About these data: all values are estimated by a machine-learned model of the named method and are neither calculated nor measured. Some random noise has been added.

Note on the In-Zn pair (In_Zn–Zn_i) in zinc-blende ZnSe: binding energy (positive if they attract) (between neutral defects) with ML-estimated DFT-HSE06 is 0.5 eV.
ML-estimated DFT-HSE06 puts the binding energy (positive if they attract) (between neutral defects) for the W-In pair (W_{i}–In_{La}) in hexagonal lanthanum sesquioxide (P-3m1, no. 164) at 2.0 eV.
We report the ML-estimated DFT-HSE06 binding energy (positive if they attract) (between neutral defects) for the Va$_\text{O}$-Ti$_\text{i}$ associate in quartz-type GeO$_2$ as 1.99 eV.
Based on ML-estimated DFT-HSE06, the binding energy (positive if they attract) (between neutral defects) for W incorporated on the Ga sublattice neighboring a Co interstitial defect (W_Ga–Co_i) in zinc-blende gallium monophosphide (#216) is estimated at 1.0 eV.
Question: For a defect pair of Sb replacing Ge and an Al interstitial in quartz-type germania, what is the binding energy (positive if they attract) (between neutral defects) in ML-estimated DFT-HSE06? Answer: about 2.0 eV.
Result for a palladium interstitial defect paired with a molybdenum interstitial defect in 4H-SiC, ML-estimated DFT-HSE06 level, binding energy (neutral pair from neutral constituents, positive means attraction): about 2.9 eV.
The ML-estimated DFT-HSE06 data give the pairing energy (neutral defects, energy cost of separating the pair) for interstitial Mn next to interstitial S in HfSiO4 (I41/amd) as about 3.93 eV.
Evaluating the pair binding energy for neutral pair from neutral constituents (positive if bound) for the Cu_i-Sc_Ti complex in anatase titanium dioxide (I41/amd) with ML-estimated DFT-HSE06 gives about 3.45 eV.
Q: What is the ML-estimated DFT-HSE06 defect binding energy (pair and separate parts all uncharged, positive means bound) for the zinc-on-Te substitution and a single tantalum adatom side by side in MoTe2 monolayer? A: 0.72 eV.
As for the Ru–Cr complex (Ru_Ga–Crᵢ) in cubic gallium arsenide, the binding energy (positive if they attract) (between neutral defects) with ML-estimated DFT-HSE06 comes out at 1.45 eV.
Evaluating the binding energy Eb (neutral defects, energy cost of separating the pair) for the complex formed by substitutional Ga on the Cu site and a Mo interstitial in red copper oxide (Cu2O) (Pn-3m) with ML-estimated DFT-HSE06 gives 1.70 eV.
This section concerns a bismuth–fluorine defect pair ($\mathrm{Bi_{S}}$–$\mathrm{F_{S}}$) in 2H-MoS$_{2}$, whose complex binding energy (positive if bound) for neutral pair from neutral constituents in ML-estimated DFT-HSE06 is 1.2 eV.
With ML-estimated DFT-HSE06, the binding energy (neutral pair relative to its separate neutral parts, positive if bound) for boron occupying one W site adjacent to substitutional palladium on the W site in WS2 monolayer is 1.9 eV.
The pair binding energy for neutral defects (positive = bound) that ML-estimated DFT-HSE06 assigns to Be on Ti's site next to interstitial W in anatase TiO2 (I41/amd) is about 5.0 eV.
